TaNb2Te4 [P6/mmm], (10-11) surface by ML-r²SCAN -> surface energy 0.5 J/m2